Estimated by a model fitted to DFT

At the surrogate r²SCAN+rVV10 level, Im-3m Cs(100) on Cmcm ZrSi(010) shows a work of separation W_sep of 0.8 J m⁻².
According to surrogate r²SCAN+rVV10, Fm-3m ZrO2(110) on I-42d CuAlS2(110) has a work of separation W_sep of 1.8 J m⁻².
According to surrogate r²SCAN+rVV10, a Zn(0001)/Li2CO3(001) (zabuyelite type) stack (remark: this method failed a lab check: a work of adhesion's change between two substrates) has a work of separation W_sep of 0.3 J m⁻².
According to surrogate r²SCAN+rVV10, I4/mcm CuAl2(110) on P6/mmm NdGa2(0001) has a work of separation W_sep of 2.6 J m⁻².